| compound | symmetry | case | theory | remark | result |
|---|---|---|---|---|---|
| amorphous Si–Al–B–Zr–O–N (26.7 at.% Si, 7 at.% Al, 5.3 at.% B, 2.1 at.% Zr, 24.7 at.% O and 34.2 at.% N) | - | - | ML-r²SCAN+rVV10 | a learned potential made the glass | mass per unit volume 2.9 g/cm^3 |
| AuGa<sub>2</sub>/N-terminated diamond(110) interface | - | - | ML-r2SCAN | - | interface energy 5.0 J/m² |
| Ag3AsO4 | P21/m | - | ML-r²SCAN+rVV10 | - | formation energy -0.8 eV/atom |
| Y<sub>3</sub>ScIn<sub>16</sub>Ir<sub>3</sub>Pt | Cmcm | - | ML-r2SCAN | - | predicted bandgap 0.0 eV |
| YNbO<sub>4</sub> (001) surface | P-1 | - | an ML model of the study of adsorption in HSE06+D4 (starting from r²SCAN's structures) | - | HSE06-D4 adsorption energy of CO -0.4 eV |
| amorphous Si<sub>20.5</sub>Ti<sub>5.6</sub>Sc<sub>4.5</sub>La<sub>4.2</sub>O<sub>65.2</sub> | - | - | ML-r2SCAN | a learned potential made the glass | predicted energy gap including band tails 3.4 eV |
| Ti<sub>3</sub>SnO<sub>8</sub> | P2/m | - | ML-r²SCANh | without LO-TO splitting | ω<sub>max</sub>(Γ) 817 1/cm |
| Bi<sub>8</sub>Ga<sub>16</sub>TeS<sub>31</sub> (-111) surface | P1 | - | ML-r2SCAN | - | surface energy 0.4 J/m² |
| amorphous GeSe (atomic ratio Ge:Se = 33:67) | - | - | ML-r²SCAN with HSE06's shift | a learned potential made the glass; this method failed a lab check | predicted Tauc band gap 1.5 eV |
| AlGaN (Al fraction 0.25)/InGaN (In fraction 0.125) heterostructure, strained to ZnO (10−10) | - | - | ML-HSE06 with spin–orbit coupling | this method failed a lab check | conduction-band offset (second layer minus the first layer) -0.5 eV |
| SrGeZrO6 | R3 | - | ML-PBEsol+U | without LO-TO splitting | ω<sub>max</sub>(Γ) 812 1/cm |
| Cs4HgCl6 | P4/mnc | - | ML-HSE06 | - | predicted bandgap 3.7 eV |
| a-Ti<sub>0.9</sub>Al<sub>0.1</sub>O<sub>1.19</sub>N<sub>0.51</sub>–GaN interface | - | - | ML-r²SCAN with hybrid band edges | a learned potential made the glass; this method failed a lab check | CBO (insulator relative to the semiconductor) 0.2 eV |
| BaAg<sub>2</sub>SnS<sub>4</sub> | C222<sub>1</sub> | - | ML-G0W0 with spin-orbit coupling | - | predicted bandgap 1.6 eV |
| Ba7SnTa32O88 | P312 | neutral O vacancy, O-rich | ML-r2SCAN | - | energy of formation 5.1 eV |
| TlPbLaBr<sub>6</sub> | P-31c | - | ML-r²SCAN+rVV10 | - | effective mass of holes 1.1 m₀ |
| V<sub>3</sub>Cl<sub>8</sub>·2H<sub>2</sub>O | P-1 | - | ML-r²SCAN+U | - | predicted bandgap 0.5 eV |
| Al0.25Ga0.75As/In0.125Ga0.875As0.75P0.25 on GaAs(001) | - | - | ML-HSE06 with spin–orbit coupling | this method failed a lab check | conduction-band offset (second layer minus the first layer) -0.2 eV |
| amorphous GeAsSbSe (atomic ratio Ge:As:Sb:Se = 9:33:27:31) | - | - | ML-r2SCAN | a learned potential made the glass | static dielectric constant 21 |
| K(110)/BeO(10−10) interface | - | - | ML-r²SCAN+rVV10 with HSE06 band edges | - | n-SBH 3.5 eV |
| CaNi<sub>3</sub>Se<sub>4</sub> (010) surface | Pmma | - | ML-RPBE | - | OH adsorption energy using the revised PBE functional of Hammer, Hansen and Nørskov -0.1 eV |
| NdGa<sub>2</sub>(0001) grown on RbDyO<sub>2</sub>(10-14) | - | - | ML-r²SCAN+rVV10 | this method failed a lab check | interfacial work of separation 1.1 J/m² |
| Y<sub>3</sub>NbNi<sub>12</sub> | Pmmm | - | ML-r2SCAN | - | predicted bandgap 0.0 eV |
| amorphous Cr oxynitride with 32% N | - | - | ML-r2SCAN | a learned potential made the glass | static dielectric constant 16 |